Estimates for ideal, clean interfaces

## Fm-3m MgO(100) on Fm-3m NaCl(100)
ML-r2SCAN+rVV10 results
ideal work of separation (W_sep): 0.28 J m-2

## orthorhombic PdSi(011)/hexagonal Ti₂GaN(0001) stack
ML-r2SCAN+rVV10 results
ideal work of separation (W_sep): 3.98 J m-2

## SiO₂(0001) (quartz type) covered by Ce(001)
ML-r2SCAN+rVV10 results
remark: this method failed a lab check: a work of adhesion's change between two substrates
separation work: 0.4 J m-2

## P63/mmc Os(0001) on Pm-3m TbMg(100)
ML-r2SCAN+rVV10 results
ideal work of separation (W_sep): 3.68 J m-2

## I4/mcm Co2B(101) on Fm-3m Rh(110)
ML-r2SCAN+rVV10 results
ideal work of separation (W_sep): 4.39 J m-2

## F-43m NiMnSb(111) on Pnma PtSi(011)
ML-r2SCAN+rVV10 results
ideal work of separation (W_sep): 2.89 J m-2

## hexagonal WB₂(0001)/monoclinic Co₂Al₉(101) stack
ML-r2SCAN+rVV10 results
ideal work of separation (W_sep): 4.8 J m-2

## trigonal Ti₃O(0001)/trigonal CaMg₂As₂(0001) stack
ML-r2SCAN+rVV10 results
remark: this method failed a lab check: work of separation
ideal work of separation (W_sep): 1.7 J m-2

## rhombohedral AlF₃(10-14)/orthorhombic AlTaO₄(010) stack
ML-r2SCAN+rVV10 results
ideal work of separation (W_sep): 1.36 J m-2

## tetragonal Nb₅Te₄(100)/cubic SrO(100) stack
ML-r2SCAN+rVV10 results
remark: this method failed a lab check: work of separation
ideal work of separation (W_sep): 0.25 J m-2

## rhombohedral Sr₃V₂O₈(01-12)/orthorhombic Sb₂S₃(100) stack
ML-r2SCAN+rVV10 results
ideal work of separation (W_sep): 0.41 J m-2

## P6/mmm ZrB2(11-20) on Cmcm BaPd(111)
ML-r2SCAN+rVV10 results
ideal work of separation (W_sep): 2.22 J m-2

## hexagonal AuSn(10-11)/cubic CaSe(100) stack
ML-r2SCAN+rVV10 results
remark: this method failed a lab check: work of separation
ideal work of separation (W_sep): 0.73 J m-2

## tetragonal Nb₄N₅(001)/rhombohedral B(01-12) stack
ML-r2SCAN+rVV10 results
remark: this method failed a lab check: work of separation
ideal work of separation (W_sep): 2.64 J m-2

## hexagonal Hf(0001)/cubic Ni₃Ge(111) stack
ML-r2SCAN+rVV10 results
ideal work of separation (W_sep): 4.55 J m-2

## Pm-3m ScAl3(110) on P63/mmc NbSe2(0001)
ML-r2SCAN+rVV10 results
ideal work of separation (W_sep): 1.64 J m-2

## Fm-3m ErSb(100) on I-42m Cu2CdSnTe4(101)
ML-r2SCAN+rVV10 results
remark: this method failed a lab check: work of separation
ideal work of separation (W_sep): 0.75 J m-2

## cubic InP(100)/cubic Co₃O₄(100) stack
ML-r2SCAN+rVV10 results
ideal work of separation (W_sep): 2.97 J m-2

## I4/mmm MoSi2(101) on P63/mmc Hf(10-10)
ML-r2SCAN+rVV10 results
ideal work of separation (W_sep): 4.07 J m-2

## Pm-3m TiRu(100) on I4/mcm SrS2(001)
ML-r2SCAN+rVV10 results
remark: this method failed a lab check: work of separation
ideal work of separation (W_sep): 3.24 J m-2

## hexagonal Pd₂Ge(10-10)/cubic SrS(100) stack
ML-r2SCAN+rVV10 results
remark: this method failed a lab check: work of separation
ideal work of separation (W_sep): 0.99 J m-2

## orthorhombic P₂O₅(100)/trigonal CdAs₂O₆(10-10) stack
ML-r2SCAN+rVV10 results
ideal work of separation (W_sep): 0.3 J m-2

## Pb(111) on Ca-ended CaSnO3(010) (orthorhombic perovskite structure)
ML-r2SCAN+rVV10 results
remark: this method failed a lab check: a work of adhesion's change between two substrates
separation work: 0.53 J m-2

## matlockite-type LaOBr(001) covered by Cu₃Au(111)
ML-r2SCAN+rVV10 results
remark: this method failed a lab check: a work of adhesion's change between two substrates
separation work: 0.42 J m-2

## monoclinic Ir₄Si₅(100)/hexagonal MgB₂(0001) stack
ML-r2SCAN+rVV10 results
ideal work of separation (W_sep): 3.06 J m-2

## Ir(111) on Ta-ended TaN(0001) (ε-TaN structure)
ML-r2SCAN+rVV10 results
remark: this method has passed no lab check, and failed one on pairs that react
separation work: 6.69 J m-2

## hexagonal ThNi₂(10-10)/orthorhombic W₂C(101) stack
ML-r2SCAN+rVV10 results
ideal work of separation (W_sep): 4.97 J m-2

## Pm-3m MgAg(111) on Pm-3m HfIr3(100)
ML-r2SCAN+rVV10 results
ideal work of separation (W_sep): 3.71 J m-2

## MnP-type NiSi(011) covered by CuAu(101)
ML-r2SCAN+rVV10 results
remark: this method has passed no lab check, and failed one on pairs that react
separation work: 2.61 J m-2

## B-terminated aluminium diboride-type MgB₂(10−14) covered by Be(0001)
ML-r2SCAN+rVV10 results
remark: this method has passed no lab check, and failed one on pairs that react
separation work: 2.21 J m-2

## cubic PbSe(100)/monoclinic MgWO₄(010) stack
ML-r2SCAN+rVV10 results
ideal work of separation (W_sep): 0.38 J m-2

## Cmcm ZrGe2(021) on F-43m GaAs(110)
ML-r2SCAN+rVV10 results
remark: this method failed a lab check: work of separation
ideal work of separation (W_sep): 1.24 J m-2